Estimates from a network trained on simulations for materials that may not exist:

compound & method & remark & work of interfacial separation per unit area [J m-2] \\
\hline
Ag(111) on Pd2Si(11−21) (Fe2P structure) & ML-r²SCAN+rVV10 & this method failed a lab check & 2.33 \\